Estimates for ideal, clean interfaces

ML-r2SCAN+rVV10 run on pyrite-type PdAs2(100)/tetragonal TaRu(101) finished: work of interfacial separation = 3.14 J/m²
ML-r2SCAN+rVV10 run on film of Ir(001) on YSi(111) (remark: this method has passed no lab check, and failed one on pairs that react) finished: work of separation (WoS) = 4.49 J/m²
ML-r2SCAN+rVV10 run on rhombohedral Ni3C(10-14)/cubic TbHg(111) finished: work of interfacial separation = 3.62 J/m²
ML-r2SCAN+rVV10 run on 3C-Ag(111)/trigonal SrSb2O6(10-11) (remark: this method failed a lab check: work of separation) finished: work of interfacial separation = 0.87 J/m²
ML-r2SCAN+rVV10 run on Ir(111) on Al-ended Nb2AlC(0001) (211 MAX structure) (remark: this method has passed no lab check, and failed one on pairs that react) finished: work of separation (WoS) = 5.15 J/m²
ML-r2SCAN+rVV10 run on rhombohedral BaGeF6(01-12)/TiO2(100) (P42/mnm) finished: work of interfacial separation = 0.65 J/m²
ML-r2SCAN+rVV10 run on monoclinic Ni3Sn4(100)/TiSi2(010) (Cmcm) finished: work of interfacial separation = 2.97 J/m²
ML-r2SCAN+rVV10 run on oP10-CrB4(100)/hexagonal MoN(10-10) finished: work of interfacial separation = 4.85 J/m²
ML-r2SCAN+rVV10 run on Im-3m Mo(110) on P6/mmm LaCu2(10-11) finished: work of interfacial separation = 3.12 J/m²
ML-r2SCAN+rVV10 run on tetragonal InGaAs2(100) [zincblende (110)]/cubic AlAs(110) finished: work of interfacial separation = 1.75 J/m²
ML-r2SCAN+rVV10 run on CsCl-type HoMg(110)/trigonal SiO2(10-10) (remark: this method failed a lab check: work of separation) finished: work of interfacial separation = 3.4 J/m²
ML-r2SCAN+rVV10 run on orthorhombic Hf3AlN(001)/orthorhombic CaTi2O4(001) finished: work of interfacial separation = 2.41 J/m²
ML-r2SCAN+rVV10 run on Pm-3m LiTl(100) on P41212 SiO2(001) (remark: this method failed a lab check: work of separation) finished: work of interfacial separation = 2.26 J/m²
ML-r2SCAN+rVV10 run on Fm-3m HgF2(111) on Immm Sr2PdO3(001) finished: work of interfacial separation = 1.24 J/m²
ML-r2SCAN+rVV10 run on R-3c LaCuO3(11-20) on Pnma La2TiO5(001) (remark: this method failed a lab check: work of separation) finished: work of interfacial separation = 1.79 J/m²
ML-r2SCAN+rVV10 run on cubic LaS(100)/Cu3Au-type VIr3(100) finished: work of interfacial separation = 2.68 J/m²